Estimates, from a fitted model

# ML-estimated band gap [electronvolts]; ML-estimated enthalpy of formation [eV/atom]
Ir0.67STe, 0.84, -0.38
orthorhombic LiP2O5 (Cmcm), 7.78, -2.4
Tb0.3Tm0.7CrO3, 3.09, -3.2
SnSe1.45S0.55, 1.37, -0.46
Hf0.69Ti0.31Se2, 0.43, -1.4
Pr3CBr5, 0.87, -1.9
NaSnSbS4, 1.95, -0.65
Mn0.95Zn0.05Se, 3.01, -0.8
BBr (P42/nmc), 4.65, -0.33
La0.5Ce0.5H2.9, 1.59, -0.64
Sr2ZnMoSe6 (I4/m), 1.04, -1.2
Rb3CdBr5, 4.46, -1.8
CsPH1.99Li0.01O4, 6.98, -2.0
CuGa0.04In0.96Te2, 1.00, -0.33
NdP0.6As0.4Se, 0.99, -1.6
Sm2Zr3Cd3O12, 4.11, -3.0
AgIn0.6Ga0.4Se2, 1.47, -0.48
La2VNi0.08Co0.92O6, 0.38, -3.0
Ta(BH3)3F5, 5.02, -1.2
Sr2Te3Sb2O2 (P21/c), 1.20, -1.5
Zn3Sb1.77P0.23, 0.51, -0.14
CsMg0.05Te1.95O6, 1.38, -1.4
CsGa7Te11, 1.35, -0.59
ScP2BiO8, 4.29, -2.6
DyGaSeS6, 2.13, -1.0
Sm0.06Ba0.94CuTeF (P4/nmm), 2.25, -2.1
Mg7Si4H2S16, 4.09, -1.2
KSm2Cu0.95Ag0.05Se4, 1.56, -1.7
KEuGe0.3Sn0.7S4, 1.60, -1.4
V4Cr1.75Sc0.25O13, 2.30, -2.4
NiBiSeO, 0.48, -0.72
Bi2S0.09Se2.91, 0.48, -0.29